# Approximate values from a learned model (not simulated directly)

orthorhombic Ca$_3$Rh$_2$Ge$_3$ (#63)
functional: ML-r2SCAN
ħω_p: 3.1 eV

monoclinic Li$_6$Ni$_9$CoO$_{20}$ (#12)
functional: ML-r2SCAN
ħω_p: 1.1 eV

monoclinic PtAu$_2$In$_2$ (#12)
functional: ML-r2SCAN
ħω_p: 6.5 eV

La7LuGa5Ni (Cmcm)
functional: ML-r2SCAN
ħω_p (r²SCAN): 2.1 eV

orthorhombic FeNiPt$_4$ (#65)
functional: ML-r2SCAN
ħω_p: 5.9 eV

monoclinic La$_8$Co$_3$Rh$_2$ (#12)
functional: ML-r2SCAN
ħω_p: 2.3 eV

rhombohedral Y$_2$Pt$_3$Ge (#166)
functional: ML-r2SCAN
ħω_p: 4.8 eV

cubic CaMn$_3$Ga$_4$O$_{12}$ (#204)
functional: ML-r2SCAN+U
ħω_p: 1.2 eV

La4In2FeBi10 (P1)
functional: ML-r2SCAN+rVV10
ħω_p: 2.6 eV

triclinic Gd$_2$Sc$_2$Si$_2$C (#2)
functional: ML-r2SCAN
ħω_p: 1.0 eV

orthorhombic Pt$_3$InGe$_5$ (#44)
functional: ML-r2SCAN
ħω_p: 4.6 eV

monoclinic Mg$_4$Be$_7$Cu$_{24}$Pt (#8)
functional: ML-r2SCAN
ħω_p: 5.3 eV